Surrogate-model predictions

diamond cubic Si (space group Fd-3m), interstitial Fe next to interstitial Mn by ML-HSE06 → energy gain upon Fe_i(0) + Mn_i(+1) → Fe_i–Mn_i(+1) 0.63 eV
4H-SiC (space group P63mc), Be on Si's site next to interstitial vanadium (V, which isn't a vacancy) by ML-HSE06 (remark: shallow levels aren't counted) → (+/0) donor level above the valence band 1.4 eV
α-Al2O3, nearest-neighbor pair of a Sn atom occupying an Al site and a S atom occupying an O site by surrogate HSE06 → complex binding energy with E_F at the conduction band's bottom 0.58 eV
ferroelectric orthorhombic HfO2, Al-on-Hf substitution with an extra Ni atom between lattice sites as its nearest neighbour by ML-HSE06 (remark: shallow levels aren't counted) → location of ε(0/-1) above the valence band edge 3.63 eV
wurtzite GaN, complex of C at a Ga site and Te at a N site by ML-predicted HSE06 (remark: shallow levels aren't counted) → +1/0 ionization level above the VBM 3.07 eV
α-quartz SiO2 (space group P3221), C_O-Cd_Si pair by ML-estimated HSE06 (remark: shallow levels aren't counted) → ε(0/-1) above the valence band maximum 4.18 eV